monoclinic LiY₂ in C2/m, No. 12
functional: ML-r2SCAN
formation energy: 0.0 eV per atom

cubic InIr₆La₁₂ in Im3̄, No. 204
functional: ML-r2SCAN
formation energy: -0.7 eV per atom

tetragonal HgBaTe₂ in I4̄2d, No. 122
functional: ML-r²SCAN+rVV10
formation energy: -1.1 eV per atom

GaCo4Sb5 in Cmc21
functional: ML-r²SCAN+rVV10
formation energy: 0.0 eV per atom